Compound & Method & Interfacial energy γ [J m-2] \\
\hline
MgRh on InAs(001) & ML-r2SCAN & 0.15 \\
TiSb2/AlN (000-1) Schottky contact & ML-r2SCAN & 2.01 \\
MgCu2/Ge (111) Schottky contact & ML-r2SCAN & 0.52 \\
Ti2N/InP (110) Schottky contact & ML-r2SCAN & 0.69 \\